Approximate values from a learned model (not calculations).

When Ca2YThTlO8 (P4/mbm) is calculated with ML-r2SCAN+U and HSE06, the ε_inf is 4.36.